# Properties predicted by machine learning for real and hypothetical materials

When Y3Al5O12 (Ia-3d) is calculated with ML-DFT (r2SCAN), the mean sound speed is 5.50 km/s.
When SSi6 (Cmcm) is calculated with ML-DFT (r2SCAN), the mean sound speed is 5.01 km/s.
When MoLi5 (P321) is calculated with ML-DFT (r2SCAN), the mean sound speed is 3.10 km/s.
We ran ML-DFT (r2SCAN) on Sc3AgCo2 (P-3m1) and found that its mean sound speed is 3.22 km/s.
We ran ML-r²SCAN+U on KZnAs3O9 (P-6c2) and found that its mean sound speed is 3.12 km/s.
We ran ML-DFT (r2SCAN) on Lu4Cr5GaPt6 (C2/m) and found that its mean sound speed is 2.39 km/s.
When Lu2WC2 (P42/mnm) is calculated with ML-DFT (r2SCAN), the mean sound speed is 3.22 km/s.
When Sr2AlInO6 (P2/c) is calculated with ML-DFT (r2SCAN), the mean sound speed is 3.59 km/s.
When RuOs2Ir (Amm2) is calculated with ML-DFT (r2SCAN), the mean sound speed is 3.84 km/s.
We ran ML-DFT (r2SCAN) on TiNb4In (Cmmm) and found that its mean sound speed is 2.92 km/s.
When BaY12Ga15Cu2 (P4/mmm) is calculated with ML-DFT (r2SCAN), the mean sound speed is 2.65 km/s.
We ran ML-r²SCAN+U on PbMnO3 (P2/c) and found that its mean sound speed is 2.43 km/s.